Surrogate-model predictions

According to ML-predicted HSE06, the Fe–F complex (Fe_i–F_As) in zinc-blende GaAs (remark: shallow levels aren't counted) has a transition level ε(+2/+1) measured from the VBM of 0.48 eV.

According to ML-estimated HSE06, the Be–Ag complex (Be_Ga–Ag_Ga) in wurtzite GaN has an Eb for (Ag_Ga–Be_Ga)^{-3} formed from Ag_Ga^{-2} + Be_Ga^{-1} (positive means attraction) of -0.74 eV.

At the surrogate HSE06 level, the Sn–Ca complex (Sn_Zn–Ca_Zn) in indium gallium zinc oxide InGaZnO4 (#10) (long-range-ordered alloy) shows an Eb for (Ca_Zn–Sn_Zn)^{+2} formed from Ca_Zn^{0} + Sn_Zn^{+2} (positive means attraction) of 0.07 eV.

According to ML-HSE06, P on Si's site next to Sb on Si's site in alpha-quartz SiO2 (P3221) has an Eb for (P_Si–Sb_Si)^{0} formed from P_Si^{+1} + Sb_Si^{-1} (positive means attraction) of 1.95 eV.

At the estimated HSE06 level, the Sb–Ag complex (Sb_Ge–Ag_Ge) in rutile GeO2 shows an Eb for (Ag_Ge–Sb_Ge)^{0} formed from Ag_Ge^{-1} + Sb_Ge^{+1} (positive means attraction) of 0.59 eV.

According to ML-predicted HSE06, the C–N complex (C_i–N_O) in beta-Ga2O3 (#12) has an Eb for (N_O–C_i)^{0} formed from N_O^{-1} + C_i^{+1} (positive means attraction) of 1.17 eV.

At the ML-predicted HSE06 level, the Ta–Ga complex (Ta_In–Ga_P) in zinc-blende InP shows an Eb for Fermi energy at mid-gap (positive means attraction) of 1.24 eV.

According to surrogate HSE06, the Sn–O complex (Sn_Zn–O_Te) in cubic ZnTe (remark: shallow levels aren't counted) has a transition level ε(+2/0) measured from the VBM of 0.77 eV.

At the ML-HSE06 level, In on Ge's site next to Si on Ge's site in diamond-cubic Ge (Fd-3m) shows an Eb for (In_Ge–Si_Ge)^{-1} formed from In_Ge^{-1} + Si_Ge^{0} (positive means attraction) of 0 eV.

According to ML-estimated HSE06, Mg on Hf's site next to interstitial vanadium (V, which isn't a vacancy) in HfO2 (Pca21) has an Eb for neutral defects (positive means attraction) of 6.81 eV.

According to surrogate HSE06, the Mo–Mg complex (Mo_Al–Mg_Al) in alpha-Al2O3 (#167) (remark: shallow levels aren't counted) has a transition level ε(0/-1) measured down from the CBM of 3.27 eV.

At the estimated HSE06 level, interstitial vanadium neighboring substitutional Si on the In site in cubic In2O3 shows an Eb for (Si_In–vanadium_i)^{+2} formed from Si_In^{+1} + vanadium_i^{+1} (positive means attraction) of 0.58 eV.

At the ML-predicted HSE06 level, the Mn–Li complex (Mn_i–Li_Cu) in copper oxide Cu2O (#224) shows an Eb for (Li_Cu–Mn_i)^{0} formed from Li_Cu^{0} + Mn_i^{0} (positive means attraction) of 0.25 eV.

At the surrogate HSE06 level, the H–Zn complex (H_i–Zn_Si) in sinoite (Si2N2O) (remark: shallow levels aren't counted) shows a transition level ε(+1/0) measured from the VBM of 0.18 eV.

According to ML-estimated HSE06, the Ca–Ba complex (Ca_Mg–Ba_Mg) in periclase (MgO) has an Eb for (Ba_Mg–Ca_Mg)^{0} formed from Ba_Mg^{0} + Ca_Mg^{0} (positive means attraction) of 0.02 eV.

According to ML-predicted HSE06, Fe on Si's site next to P on Si's site in beta-Si3N4 (P63/m) (remark: shallow levels aren't counted) has a transition level ε(0/-1) measured from the VBM of 3.15 eV.